Values estimated by a neural network for possibly hypothetical materials (not simulated directly).

With ML-DFT (r2SCAN), we obtain for hexagonal Ho3P2Pt3Sb (space group P63/mmc) a ρ(300 K) of 51 micro-ohm cm. Calculations on P vacancy in BaLi4Al9Ga21P32 (space group I-42m) with ML-r2SCAN with HSE06 band edges (remark: further charges may be stable) yield a transition level ε(0/1-) measured from the VBM of 1.36 eV. Calculations on the (110) face of orthorhombic bismuth chromite (from the bulk band edges) with ML-hybrid DFT (HSE06) yield a valence band maximum below the vacuum level of 5.40 eV. Calculations on the (111) face of cubic AuB2 (space group Fd-3m) with ML-DFT (r2SCAN) yield a surface energy of 1.11 J m⁻². Calculations on melt-quenched amorphous Ge36Sb7Te28Se29 with ML-r2SCAN+D3 (remark: a learned potential made the glass) yield a ΔEf of -0.05 eV per atom. Calculations on the (221) face of tetragonal Au3HfMg2 (space group P4/mmm) with ML-RPBE yield an energy of oxygen adsorption with the revised Perdew–Burke–Ernzerhof (RPBE) functional of -1.98 eV. Calculations on N substituting for S (N_S) in trigonal Ag2GaLaS4 (space group P-3m1) with ML-hybrid DFT (HSE06) (remark: further charges may be stable) yield a transition level ε(0/1-) measured from the VBM of 0.42 eV. Calculations on Hf on CdS(0001) with ML-DFT (r2SCAN) yield an interfacial energy σ of -1.34 J m⁻². With ML-r2SCAN+rVV10 with HSE06 band edges, we obtain for BaAg5(11-21) (P6/mmm)/SnO2(100) (P42/mnm) (remark: this method failed a lab check) an electron injection barrier of -0.44 eV. With ML-r2SCAN+rVV10 with HSE06 band edges, we obtain for a RbI(100) (Fm-3m)/Al2O3(01-12) (R-3c) stack, fit 2 a valence band discontinuity ΔEv (positive if higher in RbI) of 1.39 eV. Calculations on melt-quenched amorphous 79.6Al2O3·14.8SiO2·2.8La2O3·2.8Ta2O5 with ML-r2SCAN+rVV10 (remark: a learned potential made the glass) yield a gravimetric density of 3.48 g/cc. With ML-DFT (r2SCAN), we obtain for melt-quenched amorphous 52SiO2·48MgO (remark: a learned potential made the glass) a predicted Eg (with band tails) of 4.27 eV. Calculations on IrSn on Ge(111) with ML-r2SCAN with HSE06 band edges (remark: this method failed a lab check) yield an electron injection barrier of 0.70 eV. Calculations on the (110) surface of SrCuO2 (space group Cmcm) (from the bulk band edges) with ML-DFT (r2SCAN) yield a valence band maximum below the vacuum level of 3.12 eV. With ML-r2SCAN+rVV10, we obtain for melt-quenched amorphous 83.7TiO2·16.3Al2O3 (remark: a learned potential made the glass) an energy of formation of -3.27 eV per atom. With ML-HSE06 on a learned potential's paths, we obtain for O vacancy (Vac_O) diffusion in monoclinic chromia (space group P21/c) (ion charge: -2, path: the easiest) a diffusion barrier of 1.31 eV. Calculations on Ta solute in Rh at 750 K with ML-DFT (r2SCAN) yield a free energy of grain boundary segregation of -0.18 eV. Calculations on the (211) face of orthorhombic AlB2C2 (space group Immm) with ML-RPBE yield an energy of nitrogen adsorption with the revised Perdew–Burke–Ernzerhof (RPBE) functional of -0.43 eV. Calculations on interstitial Th (Th_i) diffusion in trigonal KSb3Th2 (space group P-3m1) (ion charge: 3, path: the easiest) with ML-r2SCAN+rVV10 on a learned potential's paths yield a diffusion barrier of 1.26 eV. With ML-r2SCAN+rVV10, we obtain for rhombohedral B2CS2Si (space group R-3m) an effective hole mass of 0.56 m_e. With ML-DFT (r2SCAN), we obtain for melt-quenched amorphous 60.6La2O3·22.9Al2O3·16.5SiO2 (remark: a learned potential made the glass) a ΔEf of -3.45 eV per atom. With ML-hybrid DFT (HSE06), we obtain for interstitial Bi in Bi2O3 (space group R-3m) (remark: further charges may be stable) a transition level ε(1+/0) measured from the VBM of 2.08 eV. With ML-DFT (r2SCAN), we obtain for cubic GeMg2O8SiZn2 (space group Fd-3m) an average linear thermal expansivity at T = 300 K of 6.8 ppm/°C. Calculations on tetragonal ordered BaSe0.75S0.25 (space group P4/mmm) (evaluated at temperature T = 300 K) with ML-r2SCAN+rVV10 yield an isotopically pure lattice thermal conductivity of 5.8 W/m-K.